Neural-network predictions for known or invented materials:

IrS2 (Pnma), P on S's site, in the growth that favours it most by ML-r2SCAN with HSE06 band edges (remark: further charges may be stable) → defect formation energy at the valence band maximum (q = 0) 1.01 eV